Predictions of a model fitted to DFT for possibly hypothetical materials (not first-principles results):

With ML-r2SCAN, quasi-harmonic to first order, we obtain for Nd3Au3As4 (space group I-43d) a mean linear thermal expansion coefficient at 300 K from r2SCAN of 15.4 ppm/K. With ML-DFT-r2SCAN, we obtain for VNi2Ga in contact with BP(001) an interfacial energy of 1.08 J/m2.